Machine-learning estimates, not calculations

When D022 NbGa₃(001) on top of marcasite-type CuSe₂(010) is calculated with ML-estimated r2SCAN+rVV10, the work of separation is 2.03 J/m². When cubic LaH₂(110) on top of tetragonal BaMoO₄(001) is calculated with ML-estimated r2SCAN+rVV10 (remark: this method failed a lab check: work of separation), the work of separation is 0.97 J/m². We ran ML-estimated r2SCAN+rVV10 on trigonal NiTe₂(0001) on top of cubic LuPd(110) and found that its work of separation is 1.97 J/m². We ran ML-estimated r2SCAN+rVV10 on tetragonal Nb₃B₂(111) on top of tetragonal AgAlSe₂(110) (remark: this method failed a lab check: work of separation) and found that its work of separation is 2.63 J/m². When I4/m Ti5Te4(100) on Fm-3m SrO(100) is calculated with ML-estimated r2SCAN+rVV10 (remark: this method failed a lab check: work of separation), the work of separation is 0.27 J/m². We ran ML-estimated r2SCAN+rVV10 on δ-Ni₂Si(100) on top of hexagonal Zr₃Al₃C₅(0001) and found that its work of separation is 3.32 J/m². When P-62m Pt2Ge(10-10) on I4/mmm Bi2O2Te(112) is calculated with ML-estimated r2SCAN+rVV10 (remark: this method failed a lab check: work of separation), the work of separation is 1.52 J/m². When B2 TbMg(110) on top of cubic RhSi(110) is calculated with ML-estimated r2SCAN+rVV10, the work of separation is 2.94 J/m². We ran ML-estimated r2SCAN+rVV10 on antiperovskite Ti₃InN(100) on top of rhombohedral RbDyS₂(0001) (remark: this method failed a lab check: work of separation) and found that its work of separation is 0.29 J/m². We ran ML-estimated r2SCAN+rVV10 on orthorhombic FeAl₃Si₂(001) on top of trigonal TiSe₂(0001) and found that its work of separation is 1.26 J/m². We ran ML-estimated r2SCAN+rVV10 on TiO₂(110) (brookite type) with a Ce(111) overlayer (remark: this method failed a lab check: a work of adhesion's change between two substrates) and found that its work of separation is 2.57 J/m². When face-centered cubic Ag(100) on top of tetragonal BaTe₂(100) is calculated with ML-estimated r2SCAN+rVV10 (remark: this method failed a lab check: work of separation), the work of separation is 0.98 J/m². When bismite-type Bi₂O₃(1̄01) with an Au(001) overlayer is calculated with ML-estimated r2SCAN+rVV10 (remark: this method failed a lab check: a work of adhesion's change between two substrates), the work of separation is 0.81 J/m². When Fm-3m Pt(110) on Fm-3m CaF2(110) is calculated with ML-estimated r2SCAN+rVV10 (remark: this method failed a lab check: work of separation), the work of separation is 0.77 J/m². We ran ML-estimated r2SCAN+rVV10 on cubic YMg(100) on top of orthorhombic LaCrO₃(100) (remark: this method failed a lab check: work of separation) and found that its work of separation is 3.05 J/m². When fcc Cu(111) on top of CsCl-type TbZn(100) is calculated with ML-estimated r2SCAN+rVV10, the work of separation is 3.02 J/m². We ran ML-estimated r2SCAN+rVV10 on P63/mmc GaSe(0001) on P-3m1 HfSe2(0001) and found that its work of separation is 0.29 J/m². We ran ML-estimated r2SCAN+rVV10 on orthorhombic V₆Si₅(010) on top of rhombohedral LiPb(101̄1) and found that its work of separation is 1.81 J/m². When antiperovskite Ti₃InN(100) on top of orthorhombic AuSn₄(110) is calculated with ML-estimated r2SCAN+rVV10, the work of separation is 2.31 J/m². When pyrochlore Bi₂Ir₂O₇(100) on top of α-CdP₂(100) is calculated with ML-estimated r2SCAN+rVV10 (remark: this method failed a lab check: work of separation), the work of separation is 1.43 J/m². When I4/mcm RbN3(112) on Pa-3 PtAs2(110) is calculated with ML-estimated r2SCAN+rVV10, the work of separation is 0.62 J/m². We ran ML-estimated r2SCAN+rVV10 on tetragonal ZrS(001) on top of orthorhombic Nb₅B₆(010) and found that its work of separation is 2.57 J/m². We ran ML-estimated r2SCAN+rVV10 on β-YF3-type YF₃(001) with a Sc(0001) overlayer (remark: this method failed a lab check: a work of adhesion's change between two substrates) and found that its work of separation is 1.4 J/m². When Pa-3 PdSb2(100) on Fm-3m LaS(100) is calculated with ML-estimated r2SCAN+rVV10, the work of separation is 1.41 J/m². We ran ML-estimated r2SCAN+rVV10 on tetragonal FePt(100) on top of trigonal GeO₂(101̄0) (remark: this method failed a lab check: work of separation) and found that its work of separation is 2.41 J/m². When Pm-3n V3Ge(111) on I41md TaP(101) is calculated with ML-estimated r2SCAN+rVV10, the work of separation is 4.29 J/m². We ran ML-estimated r2SCAN+rVV10 on WC-type MoP(101̄1) on top of cubic YP(100) and found that its work of separation is 1.82 J/m². When hexagonal Ru(101̄1) on top of cubic ZrO₂(111) is calculated with ML-estimated r2SCAN+rVV10 (remark: this method failed a lab check: work of separation), the work of separation is 1.53 J/m². When P63/mmc Sr(0001) on Fd-3m LuRh2(110) is calculated with ML-estimated r2SCAN+rVV10, the work of separation is 2.58 J/m². When Pnma NiGe(011) on P4/mmm NbRu(110) is calculated with ML-estimated r2SCAN+rVV10, the work of separation is 3.65 J/m². We ran ML-estimated r2SCAN+rVV10 on P63/mmc MoSe2(0001) on Fm-3m PbS(100) and found that its work of separation is 0.39 J/m². When monoclinic Ga₂O₃(100) on top of orthorhombic Ba₃P₄(110) is calculated with ML-estimated r2SCAN+rVV10, the work of separation is 0.82 J/m².